{"compound": "(100) Sr₂YGaS₅ surface", "space_group": "No. 36", "method": "ML-r2SCAN+rVV10", "E_surf [J/m²]": 0.99}
{"compound": "a-SiO₂/(Tb,Po)O_x/a-HfO₂ (Tb:Po = 75:25 in the interlayer)", "method": "ML-r²SCAN", "remark": "a learned potential made the glass; this method failed a lab check; the HfO2 is largely crystalline", "threshold-voltage change (ΔV_TH) [V]": -0.698}
{"compound": "NaMnP2O7", "space_group": "P21", "method": "ML-r²SCAN", "compression modulus [GPa]": 63}
{"compound": "Co", "space_group": "Fm-3m", "system": "dilute Y solute", "method": "ML-r²SCAN", "enthalpy of dissolution of the solute from its elemental form [eV]": 1.85}
{"compound": "a-SiO₂/(Cs,Zr)O_x/a-HfO₂ (Cs:Zr = 50:50 in the interlayer)", "method": "ML-r²SCAN", "remark": "a learned potential made the glass; this method failed a lab check; the HfO2 is largely crystalline", "threshold-voltage change (ΔV_TH) [V]": -1.140}
{"compound": "amorphous Mo36Ta42Se22", "method": "ML-r2SCAN+rVV10", "remark": "a learned potential made the glass", "mass density (ρ) [g cm⁻³]": 11.78}
{"compound": "Lu₂TiN₃", "space_group": "No. 12", "method": "ML-r²SCAN", "plasma energy ħω_p [eV]": 4.45}
{"compound": "PC₂O₄", "space_group": "No. 14", "system": "v_O", "method": "ML-DD-RSH-CAM", "remark": "further charges may be stable", "ε(-1/0) − E_v [eV]": 5.11}
{"compound": "SrCa₅Se₆", "space_group": "No. 12", "method": "ML-r2SCAN+rVV10", "electron effective mass m* [mₑ]": 0.39}
{"compound": "Rh₄Ge₃P", "space_group": "No. 6", "method": "ML-r²SCAN", "estimated band-gap energy [eV]": 0.00}
{"compound": "Be2IrPtSe6", "space_group": "P31m", "method": "ML-HSE06", "estimated band-gap energy [eV]": 0.00}
{"compound": "TmCuSe₂", "space_group": "No. 156", "system": "Cu_Se", "method": "ML-HSE06", "remark": "further charges may be stable; 4f levels left out", "ε(0/+1) − E_v [eV]": 1.18}